# Values estimated by a neural network for known or invented materials (not first-principles results)

| Formula | Symmetry | Functional | Static dielectric constant κ |
|---|---|---|---|
| LaSc3O6 | Pc | ML-r2SCAN | 26.7 |
| Ba2SrBi2 | Cmc21 | ML-r2SCAN and r2SCAN+rVV10 | 15.3 |
| Y4C2O9 | P21/c | ML-r2SCAN0 | 12.4 |
| BiNiF5 | C2/c | ML-r2SCAN+U and HSE06 | 11.2 |
| Ca5P8 | C2/m | ML-r2SCAN and r2SCAN+rVV10 | 15.3 |
| α-AgCuPO4 | - | ML-r2SCAN and HSE06 | 9.1 |
| CsFe(SO4)2 | P-3 | ML-r2SCAN+U and HSE06 | 7.5 |
| Cs2MoO2Cl4 | C2/m | ML-r2SCAN and r2SCAN+rVV10 | 5.61 |
| SmLaS3 | R-3c | ML-HSE06 | 22.3 |
| K3TeF7 | Cm | ML-r2SCAN | 6.9 |
| BaCa3LuTaF15 | Pmma | ML-r2SCAN and HSE06 | 9.6 |
| Y3NiGaTe7 | C2 | ML-r2SCAN and HSE06 | 17.5 |
| Sr2Mn2V4O11 | P63/mmc | ML-r2SCAN+U and HSE06 | 21.5 |
| Nd3Ga2Te5As3 | P-1 | ML-r2SCAN and r2SCAN+rVV10 | 21.4 |
| Na2ZnTiS4 | I-4 | ML-r2SCAN | 8.6 |
| AgIn2F12 | P-1 | ML-r2SCAN and r2SCAN+rVV10 | 5.92 |
| NiSbF5 | C2/c | ML-r2SCAN+U and HSE06 | 9.5 |
| CaBiO(PO4) | P21/c | ML-HSEsol | 13.9 |
| NaUF4 | P1 | ML-r2SCAN+U | 10.1 |
| ordered Cd0.75Zn0.25S | P-43m | ML-HSEsol | 8.5 |
| K3CrO4 | P212121 | ML-r2SCAN+U and HSE06 | 7.6 |
| Sr4S3O10 | I4/mmm | ML-r2SCAN+U and HSE06 | 16.9 |
| K4ScCo2Te5Se4 | C2 | ML-r2SCAN and r2SCAN+rVV10 | 14.4 |
| Sr3AlO4F | I4/mcm | ML-r2SCAN | 18.4 |
| ZnF2 | P42/nnm | ML-r2SCAN | 7.6 |
| Rb2Zn20Mo3O29 | C2/c | ML-r2SCANh | 14.1 |
| FeAsO4 | Cmcm | ML-r2SCAN | 13.5 |
| Pr2Hf2O7 | C2/m | ML-r2SCAN and HSE06 | 10.7 |
| PbGa2O3F2 | P31m | ML-r2SCAN | 15.0 |
| Nb3Si5Ni2O20 | Cc | ML-r2SCAN+U and HSE06 | 11.2 |
| TlCr3O8 | C2/m | ML-r2SCAN+U and HSE06 | 10.1 |
| Sr4AlNbO8 | P21/c | ML-r2SCAN and HSE06 | 21.2 |